formula	space group	case	method	remark	result
orthorhombic Nd2W3O12 (neodymium tungsten oxide)	Pbcn, No. 60	-	ML-r2SCAN	-	electron effective mass 1.88 m0
Na2CrCl5·4H2O	C2/c	-	ML-r2SCAN+U	-	G-modulus 9.2 GPa
tetragonal ordered Zr2.5Hf0.5In2	P4/mmm, No. 123	-	ML-r2SCAN	-	ħω_p 3.92 eV
amorphous 75SiO2-21.2Sc2O3-3.8La2O3 (mol%)	-	-	ML-r2SCAN	a learned potential made the glass	per-atom formation energy -3.21 eV per atom
tetragonal ZrAlAgO4 (zirconium aluminum silver oxide)	I41/amd, No. 141	-	ML-r2SCAN	-	optical dielectric constant calculated with r2SCAN 4.27
4H-SiC channel with an a-Zr0.7Ti0.3O1.45N0.36 dielectric	-	-	ML-r2SCAN with hybrid band edges	a learned potential made the glass; this method failed a lab check	conduction band discontinuity (barrier for electrons) -0.48 eV
P63/mmc Pt2Si3(10-10) on P4/nmm BiOI(001)	-	-	ML-r2SCAN+rVV10 with HSE06 band edges	this method failed a lab check	ΦBn -0.29 eV
monoclinic TlCoNbSe3 (thallium cobalt niobium selenide)	P21/m, No. 11	-	ML-r2SCAN	-	K0 34.3 GPa
a-Ta53Sb12Se35	-	-	ML-HSE06	a learned potential made the glass	predicted gap without tail states 2.48 eV
tetragonal Rb-K-Mg-Bi compound RbKMg2Bi2	P4mm, No. 99	Te_Bi defect	ML-r2SCAN+rVV10 with HSE06 band edges	further charges may be stable	donor level (+/0) above Ev 0.97 eV
triclinic BaBiS2F	P1, No. 1	-	ML-HSE06	-	predicted band gap 1.78 eV
RuB2/ZnO(10-10)	-	-	ML-r2SCAN with HSE06 band edges	this method failed a lab check	ΦBn -0.21 eV
TiGe2/4H-SiC(0001)	-	-	ML-r2SCAN	-	interface energy per unit area 1.65 J m⁻²
tetragonal La3ZrAgGe4TeSe10	P-4, No. 81	-	ML-r2SCAN and r2SCAN+rVV10	-	εs 25.6
SbMo2O4	R-3m	-	ML-HSE06	-	predicted band gap 0.00 eV
Au with Pd in solid solution (500 K)	-	-	ML-r2SCAN	-	GB segregation free energy -0.05 eV
Pnnm OsP2(101) on F-43m ZnS(100)	-	-	ML-r2SCAN+rVV10 with HSE06 band edges	-	valence band offset Ev(OsP2) − Ev(ZnS) 1.18 eV
Sc/ZnO(0001)	-	-	ML-r2SCAN with HSE06 band edges	this method failed a lab check	ΦBn 0.10 eV
amorphous 51.2La2O3-34.7SiO2-14Al2O3 (mol%)	-	-	an ML model of a learned potential	-	specific mass 5.11 g/cm^3
rhombohedral Na-Ag-Tl compound Na5Ag2Tl5	R-3m, No. 166	(01-18)-oriented surface	ML-r2SCAN	-	vacuum work function 2.99 eV
orthorhombic Cr2ZrO8 (chromium zirconium oxide)	Pmn21, No. 31	-	ML-r2SCAN	-	εs 12.7
triclinic ZnRe2(NH3)4O8	P-1, No. 2	-	ML-HSE06	-	predicted band gap 5.02 eV
monoclinic Lu4Ni3PtO13 (lutetium nickel platinum oxide)	Cm, No. 8	-	ML-r2SCAN+U+rVV10 and HSE06	-	εs 15.7
amorphous 33.1Ta2O5-52.9MgO-14P2O5 (mol%)	-	-	ML-r2SCAN+rVV10	a learned potential made the glass	Young's modulus E 91 GPa
a-Sn34Nb18S33Se15	-	-	ML-r2SCAN with HSE06's shift	a learned potential made the glass; this method failed a lab check	predicted optical band gap Eg from the Tauc plot 1.14 eV
trigonal TaNbVO6 (tantalum niobium vanadium oxide)	P-31c, No. 163	neutral Va_O defect, under oxygen-rich conditions	ML-r2SCAN	-	formation energy E_f 6.09 eV
SrHf0.5Sn0.5O3/BaZrO3 interface on KTaO3(001)	-	-	an ML model of a dielectric-dependent hybrid+SOC	this method failed a lab check	valence band offset Ev(SrHf0.5Sn0.5O3) − Ev(BaZrO3) -0.32 eV
hexagonal V4AlSiC2	P-6m2, No. 187	-	ML-r2SCAN	-	ħω_p 3.76 eV
tetragonal Zn-Pt compound ZnPt8	I4/mmm, No. 139	(110)-oriented surface	ML-r2SCAN	-	vacuum work function 5.51 eV
hexagonal ZrNb3N3 (zirconium niobium nitride)	P-6m2, No. 187	-	ML-PBEsol	-	intrinsic resistivity at 300 K 32.9 μΩ-cm
monoclinic SrRbBiSe3 (strontium rubidium bismuth selenide)	C2, No. 5	-	ML-r2SCAN+rVV10	-	effective mass of a hole (m*h) 1.53 m0
cubic Cs2TlMnBr6 (cesium thallium manganese bromide)	Fm-3m, No. 225	-	ML-r2SCAN+U+rVV10	-	formation energy -1.43 eV per atom